Estimates, from a fitted model

Columns: ML-estimated static dielectric constant; ML-estimated fundamental band gap [electron volts]; ML-estimated Debye temperature [K]; ML-estimated highest phonon frequency [cm⁻¹]; ML-estimated thermal conductivity k [W/(cm K)]
Ge₀.₀₇₅Ti₀.₁₇₅Zr₀.₂₅Hf₀.₂₅Sn₀.₂₅O₂: 26.3, 3.68, 511, 804, 0.0296
Ti₂Ag₃BiC₂O₁₀: 49.1, 2.61, 300, 1380, 0.0091
Ni₂.₂₅Cu₂.₇₅SnB₂O₁₀: 9.7, 2.51, 490, 1165, 0.0337
palladium monochloride: 8.2, 1.51, 171, 324, 0.057
O₇Sn₂Sr₂Zn: 14.7, 3.97, 423, 739, 0.0234
SrSnGe₂O₆: 12.0, 3.55, 348, 864, 0.0170
Ca₀.₅Ba₀.₅MnO₃ (Pnma): 36.0, 1.73, 491, 704, 0.0217
RuS₁.₉Te₀.₁ (P4₂/mnm): 17.2, 1.31, 517, 456, 0.134
La₃ZrV₃O₁₄: 15.1, 3.28, 388, 891, 0.0261
ErPt₂O₅: 12.8, 1.37, 342, 701, 0.054
NiSiCl₆: 4.62, 3.50, 233, 513, 0.0156
Pd₀.₂₅Zr₀.₂₅Hf₀.₂₅Mn₀.₀₃₇₅Sn₀.₂₁₂₅O₂: 19.2, 2.07, 461, 752, 0.0354
KMn2Nb3O10: 25.2, 2.49, 441, 861, 0.0187
Li₂LaO₃: 18.8, 4.89, 459, 649, 0.0333
P₅S₄: 6.7, 2.77, 192, 576, 0.0317
sodium tetrachlorozincate: 6.0, 5.86, 238, 303, 0.0119
MnPbO₃: 69, 1.64, 327, 615, 0.0226
AsCl5: 4.60, 3.05, 149, 470, 0.0133
Li2Ce4As3P2O20: 10.5, 3.68, 435, 1068, 0.0254
rubidium phosphate: 7.1, 5.87, 248, 1024, 0.0107
SiV₄O₈: 12.4, 0.99, 606, 888, 0.0433
Ca₅Ta₃.₆₇Nb₀.₃₃O₁₅: 33.6, 4.36, 457, 900, 0.0164
NdNbTeO₆: 19.3, 3.66, 344, 859, 0.0159
H₂CuS₂O₆: 5.5, 3.39, 314, 2244, 0.0233